Estimates, from a fitted model

For each compound: ML-estimated enthalpy of formation ΔH_f [eV atom⁻¹]; ML-estimated thermal conductivity [W/(m K)]; ML-estimated Debye temperature [K]; ML-estimated melting point [K]
PClSe is -0.42, 2.4, 170, 438
BaH8SeO8 is -1.3, 0.9, 290, 549
Rb3Sb0.97Pt0.03 is -0.45, 0.65, 130, 953
Cs2KLuCl6 is -2.5, 0.9, 170, 1169
Li1.36In0.64 is -0.26, 38, 280, 847
Nd3AuO6 is -2.9, 2.5, 350, 2091
GaOI is -1.5, 3.5, 200, 1089
Si4O5 is -2.6, 7.9, 600, 1207